Surrogate-model predictions (not first-principles results):

monolayer SnO on graphite was studied in ML-r²SCAN+rVV10, where its W_ad (unrelaxed) equals 0.22 J/m². Cmcm La3TaO7(001) on P-43m Cu3NbS4(110) was studied in ML-r²SCAN+rVV10 (remark: this method failed a lab check), where its ideal work of separation (W_sep) equals 1.08 J/m². Within ML-r²SCAN+rVV10 with HSE06 band edges, cadmium sulfide (100) [F-43m] contacted by LuIr2(100) [Fd-3m] (remark: this method failed a lab check) is found to have an electron Schottky barrier of 0.41 eV. Within ML-HSEsol, triclinic Cd2ZnGaSi2As5S [P1] is found to have a static k value of 11.7. cubic W2Rh21C6 [Fm-3m] was studied in ML-r2SCAN meta-GGA, where its predicted E_gap equals 0.00 eV. Within ML-r²SCAN with hybrid band edges, germanium with an a-Ga0.8Si0.2O0.97N0.42 overlayer (remark: a learned potential made the glass; this method failed a lab check) is found to have a conduction band offset (Ga0.8Si0.2O0.97N0.42 relative to Ge) of 0.81 eV. Within ML-r²SCAN+rVV10, a film of strontium oxide (100) [Fm-3m] on Cu2SiS3(010) [Cc] (remark: this method failed a lab check) is found to have an ideal work of separation (W_sep) of 0.85 J/m². AlInAs2(100) [P-4m2] [zincblende (110)] contacted by SrSn(010) [Cmcm] was studied in ML-r²SCAN+rVV10 with HSE06 band edges (remark: this method failed a lab check), where its electron Schottky barrier equals 0.59 eV. A W atom occupying a Ta lattice site (W_Ta) in γ-tantalum oxide nitride was studied in ML-HSE06 hybrid DFT (remark: further charges may be stable), where its (+/0) CTL above the VBM equals 2.81 eV. Within ML-r²SCAN with HSE06 band edges, dinickel boride in contact with O-terminated diamond(110) (remark: this method failed a lab check) is found to have an electron Schottky barrier of 3.22 eV. Within ML-r²SCAN+rVV10, quasi-harmonic to first order, tetragonal lithium zinc arsenide (LiZnAs) [P4/nmm] is found to have an average linear CTE at 300 K (r2SCAN) of 20.4 ×10⁻⁶ K⁻¹. Within ML-r²SCAN+rVV10 with HSE06 band edges, the lithium telluride (110) [Fm-3m]/cadmium sulfide (11-20) [P63mc] heterojunction is found to have a band offset VBM(Li2Te) − VBM(CdS) of 0.81 eV.